ML estimates for real and hypothetical materials (not calculations)

- Mg₆TlIn₂ intermetallic [P6̄2m]: ML-r2SCAN meta-GGA free-carrier plasma frequency 5.46 eV
- lanthanum iron germanide (La₆FeGe₂) [P6̄2m]: ML-r2SCAN meta-GGA free-carrier plasma frequency 1.69 eV
- Ba₆Pt₂In intermetallic [C2/m]: ML-r2SCAN meta-GGA free-carrier plasma frequency 1.93 eV
- La3Sb2P [Fddd]: ML-r2SCAN+rVV10 free-carrier plasma frequency 0.71 eV
- strontium iridium germanide (Sr₃Ir₄Ge₄) [I4̄3m]: ML-r2SCAN meta-GGA free-carrier plasma frequency 2.20 eV
- Ca₇Co₈La₁₆MgSn₈ [P4/mmm]: ML-r2SCAN meta-GGA free-carrier plasma frequency 1.68 eV
- Pd₅Sn intermetallic [Cm]: ML-r2SCAN meta-GGA free-carrier plasma frequency 4.64 eV
- Be7Co2W6Au [P3m1]: ML-r2SCAN meta-GGA free-carrier plasma frequency 3.37 eV